ML-r2SCAN predicts that PaVPt6 in #123 has a bulk modulus of 232 GPa.
ML-r2SCAN predicts that Pt8Hf36Ga5 in #215 has a bulk modulus of 135 GPa.
ML-r2SCAN predicts that Hf2TcSi2 in P4/mbm has a bulk modulus of 185 GPa.
ML-r2SCAN+rVV10 gives ordered SiSe0.5S1.5 in #8 a bulk modulus of 14.4 GPa.
ML-r2SCAN+rVV10 gives Li4Zn2As3Rh3 in F-43m a bulk modulus of 112 GPa.
ML-r2SCAN predicts that K8Y7Zr8BiO32 in #146 has a bulk modulus of 118 GPa.
ML-r2SCAN+rVV10 gives Na3ScBr6 in #14 a bulk modulus of 23.0 GPa.
ML-r2SCAN gives Li14ZnNi3N6 in P31m a bulk modulus of 63 GPa.
ML-LDA gives AgAuGaSb in P3m1 a bulk modulus of 96 GPa.
ML-r2SCAN gives GaSiGeAu2O4 in #143 a bulk modulus of 68 GPa.
ML-r2SCAN predicts that LiGaGe in #129 has a bulk modulus of 50.7 GPa.
ML-r2SCAN gives Ta29AsN50 in #8 a bulk modulus of 245 GPa.